Machine-learning estimates, not calculations

formula  symmetry  case  method  remark  result
4H-SiC  -  1NN complex of the Li_i defect with Cu at an interstitial site  surrogate HSE06  -  energy gain upon Cu_i(+1) + Li_i(+1) → Cu_i–Li_i(+2) 0 eV
monoclinic HfO2  P21/c  strontium replacing a hafnium atom paired with interstitial beryllium  ML-predicted HSE06  shallow levels aren't counted  +2/0 level, VBM-referenced 0.72 eV
m-ZrO2  -  single Ta atom replacing Zr with the Ba-on-Zr substitution as its nearest neighbour  ML-HSE06  shallow levels aren't counted  ε(+2/+1) above the valence band maximum 0.54 eV
2H-AlN  -  Y_Al-Mn_i pair  surrogate HSE06  shallow levels aren't counted  ε(+4/+3) − E_V 0.04 eV